# ML estimates for possibly hypothetical materials

According to ML-r2SCANh, orthorhombic AgBaP4 (P212121, no. 19) has an ε(0) of 13.7.